The (010) surface of CuV2O6 in P-1 was studied in an ML model of the study of adsorption in HSE06 (starting from r2SCAN's structures), where its adsorption energy of H2O by HSE06 equals -0.51 eV.
ordered Al0.6In0.4As0.5P0.5 in Cm, monoclinic was studied in ML-DFT-r2SCAN, where its electronic permittivity equals 8.8.
Within ML-r2SCAN+rVV10, N5H8S5 in Fmmm, orthorhombic is found to have a mean electron effective mass of 1.62 m_e.
Within ML-r2SCAN+rVV10 with HSE06 band edges, a Sr substitutional on Ag (Sr_Ag) in AgK2Sb in Cmcm, orthorhombic (in the growth that favours it most) (remark: further charges may be stable) is found to have a formation energy with Fermi level in mid gap of 1.64 eV.
ZnBa3Si2 in P-1, triclinic was studied in ML-DFT-HSE06, where its predicted band gap equals 0.07 eV.
Within ML-DFT-r2SCAN, Na2SrCd2 in I4/mmm is found to have a predicted band gap of 0.00 eV.
Within ML-DFT-r2SCAN, largely disordered LaV on amorphous ZrO2 (remark: a learned potential made the glass; this method failed a lab check) is found to have an effective work function of 3.51 eV.
Within ML-DFT-HSE06, a S substitutional on O (S_O) in Ti4K4OI12 in Cm, monoclinic (remark: further charges may be stable) is found to have a transition level above valence band (+1/0) of 0.16 eV.